Estimates, from a fitted model

ML-estimated highest phonon frequency [cm⁻¹]
K2WCl6 | 352
rhombohedral GdCo3(BO3)4 [R32, No. 155] | 1335
SnIO2 | 675
HoCuO3 | 659
Cs3ScZn3F12 | 558
CoB2 | 888
BaLaFeCu0.96Ag0.04O5.49 | 651
Bi2P3H3O9 | 2146